Calculated results with some random noise added

{"formula": "β-Ga2O3", "sg": "C2/m", "case": "Be on Ga's site next to F on O's site", "xc": "approximate HSE06", "position of the +1/0 level above the VBM [eV]": 0.06}
{"formula": "Hf0.5Zr0.5O2 in hafnia's polar orthorhombic form, with Hf and Zr in alternate (001) planes", "case": "V_O vacancy beside La in place of one Hf atom", "xc": "approximate HSE06", "E(0/-1) − E_VBM [eV]": 5.06}
{"formula": "polar orthorhombic HfO2", "case": "Mg on the Hf site next to Sc on the Hf site", "xc": "approximate HSE06", "remark": "the host may rearrange around Mg_Hf–Sc_Hf(+1)", "ε(+1/0) − E_V [eV]": 0.76}
{"formula": "bulk hexagonal BN", "case": "C atom occupying a B site paired with Si at a B site", "xc": "approximate HSE06", "thermodynamic charge transition level (+1/0) from the valence band [eV]": 3.53}
{"formula": "litharge-type SnO", "case": "complex of a Ga atom occupying a Sn site and a vacant O site", "xc": "approximate HSE06", "transition level above valence band (+1/-1) [eV]": 0.99}
{"formula": "4H-SiC", "sg": "P63mc", "case": "complex of beryllium substituting for silicon and beryllium replacing a silicon atom", "xc": "approximate HSE06", "remark": "Be_Si–Be_Si can rearrange into a lower defect", "ε(-2/-3) above the valence band maximum [eV]": 1.27}
{"formula": "monoclinic ZrO2", "sg": "P21/c", "case": "nearest-neighbor pair of Y replacing a Zr atom and Nb substituting for Zr", "xc": "approximate HSE06", "ε(-1/-2) referenced to the valence band edge [eV]": 4.35}
{"formula": "Si-I", "case": "In on Si's site next to interstitial Fe", "xc": "approximate HSE06", "+1/0 level, VBM-referenced [eV]": -0.18}
{"formula": "wurtzite GaN", "case": "complex of a Mn_Ga substitution and interstitial gallium", "xc": "approximate HSE06", "remark": "Mn_Ga–Ga_i(+2) has rearranged away from the named sites; Mn_Ga–Ga_i(+1) has rearranged away from the named sites", "transition level above valence band (+2/+1) [eV]": 3.09}
{"formula": "B1 MgO", "case": "B in place of one Mg atom paired with Sc on the Mg site", "xc": "approximate HSE06", "remark": "B_Mg–Sc_Mg(-2) has rearranged away from the named sites", "-1/-2 charge-state transition energy above the VBM [eV]": 6.26}
{"formula": "w-AlN", "case": "Zr on the Al site next to Zr on the Al site", "xc": "approximate HSE06", "+2/+1 level, VBM-referenced [eV]": 3.89}
{"formula": "antiferrodistortive SrTiO3", "case": "1NN complex of Na at a site normally held by Sr with the Na_Sr substitutional defect", "xc": "approximate HSE06", "remark": "sensitive to the host's soft mode; the perfect host can distort, which the reference lacks; the host may rearrange around Na_Sr–Na_Sr(0)", "transition level above valence band (0/-2) [eV]": 0.68}